Estimates for ideal, clean interfaces

- cubic LaTe (100)/tetragonal NbRu (111): ML-r2SCAN+rVV10 W_sep 2.26 J/m2
- P63/mmc Ta4AlC3(0001) on P4/mmm CoPt(101): ML-r2SCAN+rVV10 W_sep 5.12 J/m2
- IrO2 (100) covered by Ru (0001): ML-r2SCAN+rVV10 (remark: this method has passed no lab check, and failed one on pairs that react) W_sep 3.38 J/m2
- rhombohedral RbSmO2 (0001)/orthorhombic KAuO2 (011): ML-r2SCAN+rVV10 W_sep 0.43 J/m2
- cubic ScNi2 (110)/tetragonal V8N (100): ML-r2SCAN+rVV10 W_sep 4.79 J/m2
- hexagonal La (0001)/orthorhombic Zr3AlN (001): ML-r2SCAN+rVV10 W_sep 2.25 J/m2
- rhombohedral Y2C (0001)/orthorhombic Cu2ZnSiS4 (010): ML-r2SCAN+rVV10 (remark: this method failed a lab check: work of separation) W_sep 1.57 J/m2
- tetragonal In (110)/cubic BaTe (100): ML-r2SCAN+rVV10 (remark: this method failed a lab check: work of separation) W_sep 0.48 J/m2
- P-6m2 ZrTe(11-20) on P63/mcm Sc5Ge3(0001): ML-r2SCAN+rVV10 W_sep 1.98 J/m2
- P6/mmm YSi2(11-20) on Fm-3m NaCl(110): ML-r2SCAN+rVV10 (remark: this method failed a lab check: work of separation) W_sep 0.37 J/m2
- cubic Co2MnGa (111)/orthorhombic CuSe2 (001): ML-r2SCAN+rVV10 W_sep 2.78 J/m2
- cubic RuS2 (100)/cubic NaCl (100): ML-r2SCAN+rVV10 W_sep 0.57 J/m2
- orthorhombic SrSn (010)/cubic CdTe (110): ML-r2SCAN+rVV10 (remark: this method failed a lab check: work of separation) W_sep 0.67 J/m2
- P6/mmm TiB2(0001) on R3m InSe(0001): ML-r2SCAN+rVV10 (remark: this method failed a lab check: work of separation) W_sep 2.44 J/m2
- P63/mmc Ta2AlC(0001) on P63/mmc Cd(0001): ML-r2SCAN+rVV10 W_sep 3.43 J/m2
- cubic AcH2 (111)/cubic CoGa (110): ML-r2SCAN+rVV10 W_sep 1.9 J/m2
- tetragonal Zr2Si (211)/tetragonal In (001): ML-r2SCAN+rVV10 W_sep 2.12 J/m2
- hexagonal AuSn (10-10)/hexagonal Sr (0001): ML-r2SCAN+rVV10 W_sep 1.85 J/m2
- cubic NiSi2 (111)/cubic ZrN (100): ML-r2SCAN+rVV10 W_sep 2.18 J/m2
- I4/mmm K2MgH4(001) on R-3 La4Ti3O12(0001): ML-r2SCAN+rVV10 W_sep 0.56 J/m2
- rhombohedral PtCoO2 (0001)/TiSi2 (111) (Fddd): ML-r2SCAN+rVV10 W_sep 5.38 J/m2
- hexagonal HfB2 (0001)/rhombohedral Bi (0001): ML-r2SCAN+rVV10 W_sep 1.78 J/m2
- orthorhombic SrCaSi (001)/rhombohedral Ba2NF (10-14): ML-r2SCAN+rVV10 W_sep 0.77 J/m2
- cubic Ir (110)/cubic PrH2 (110): ML-r2SCAN+rVV10 W_sep 4.06 J/m2
- Pnnm CrB4(001) on P-31m PbSb2O6(10-11): ML-r2SCAN+rVV10 (remark: this method failed a lab check: work of separation) W_sep 2.24 J/m2
- orthorhombic V2C (010)/rhombohedral MgAl2Se4 (0001): ML-r2SCAN+rVV10 (remark: this method failed a lab check: work of separation) W_sep 1.03 J/m2
- trigonal TiTe2 (0001)/cubic KBr (100): ML-r2SCAN+rVV10 (remark: this method failed a lab check: work of separation) W_sep 0.2 J/m2
- Fdd2 Au2O3(010) on Fd-3m MgSc2S4(110): ML-r2SCAN+rVV10 W_sep 1.63 J/m2
- LaAlO3 (11−20) covered by Tl (0001): ML-r2SCAN+rVV10 (remark: this method failed a lab check: a work of adhesion's change between two substrates) W_sep 0.5 J/m2
- rhombohedral LiCoO2 (10-14)/tetragonal Cu2CdSnTe4 (001): ML-r2SCAN+rVV10 W_sep 0.51 J/m2
- TiO2 (100) (P4_2/mnm)/rhombohedral Bi2Te3 (0001): ML-r2SCAN+rVV10 W_sep 0.19 J/m2
- cubic ScB12 (110)/orthorhombic ZrO2 (110): ML-r2SCAN+rVV10 (remark: this method failed a lab check: work of separation) W_sep 2.89 J/m2